RT ML-estimated temperature of fusion of KHg9Mn2: 724 kelvins
<!-- LuCd2 ML-estimated melting temperature: 1166 kelvin -->